Machine-learning estimates for materials that may not exist (not calculations)

Task: estimate the ML-r²SCAN result for amorphous Ta oxynitride with 29% N (remark: a learned potential made the glass).
Answer: static dielectric constant ε0 23.6

Task: estimate the ML-r²SCAN result for amorphous Si86B14 oxide (remark: a learned potential made the glass).
Answer: static dielectric constant ε0 3.68